Machine-learning estimates, not calculations

ML-predicted r²SCAN+rVV10 predicts that Au(111) on a ScAl3(100) substrate has a work per unit area to separate the interface into two free surfaces of 2.96 J/m².
ML-predicted r²SCAN+rVV10 gives MgAl2O4(110) on a CoAl2O4(110) substrate a work per unit area to separate the interface into two free surfaces of 4.26 J/m².
ML-predicted r²SCAN+rVV10 predicts that Fm-3m NiSi2(111) on I41/amd SrCu2O2(100) (remark: this method failed a lab check: work of separation) has a work per unit area to separate the interface into two free surfaces of 1.63 J/m².
ML-predicted r²SCAN+rVV10 predicts that Na3As(10-10) on a hexagonal BN(0001) substrate has a work per unit area to separate the interface into two free surfaces of 0.21 J/m².
ML-predicted r²SCAN+rVV10 gives V3Sb(111) on a TiGe2(010) substrate a work per unit area to separate the interface into two free surfaces of 3.29 J/m².
ML-predicted r²SCAN+rVV10 gives Pm-3m YZn(110) on Pmmn Cu3Al(100) a work per unit area to separate the interface into two free surfaces of 2.73 J/m².
ML-predicted r²SCAN+rVV10 predicts that the Ce(001)/Ta2Si(112) (CuAl2 structure) interface (remark: this method has passed no lab check, and failed one on pairs that react) has a reversible work per unit area to separate the interface into two free surfaces of 3.2 J/m².
ML-predicted r²SCAN+rVV10 predicts that Nb3Si2(110) on a KZnF3(110) substrate (remark: this method failed a lab check: work of separation) has a work per unit area to separate the interface into two free surfaces of 1.68 J/m².